Surrogate-model predictions

Crystal	Space group	Case	Functional	Remark	Result
monoclinic HfO2	-	La-on-Hf substitution and one Fe atom in an interstitial position on neighbouring sites	ML-estimated HSE06	shallow levels aren't counted	transition level above valence band (+2/+1) 2.07 eV
SiC	F-43m	Cu migration by the vacancy mechanism, 3C, on C's site, paired with a vacancy of C, charge +1	estimated HSE06	-	rate-limiting migration barrier 4.93 eV
2H-WS2	P63/mmc	Al_W-Ti_W complex	ML-HSE06	shallow levels aren't counted	transition level for -1/-2 relative to the VBM 0.49 eV
bixbyite Y2O3	-	N_O substitutional defect and the P-on-Y substitution side by side	ML-estimated HSE06	-	binding energy associated with N_O(+2) + P_Y(+2) → N_O–P_Y(+4) 0.57 eV
ZrO2	-	Ta(i) [+1], monoclinic	estimated r2SCAN	-	migration barrier 2.74 eV
zinc-blende ZnTe	-	Ti_Zn bound to a nearest-neighbour Zn vacancy [-1]	estimated r2SCAN	-	rate-limiting migration barrier 1.42 eV
wurtzite GaN	-	substitutional La on the Ga sublattice beside Cl in place of one N atom	ML-estimated HSE06	-	binding energy (Fermi level at the valence band's top) 0.06 eV
ZrSiO4	I41/amd	mobile interstitial Pd in charge state 0, zircon-type	surrogate HSE06	-	migration barrier 0.12 eV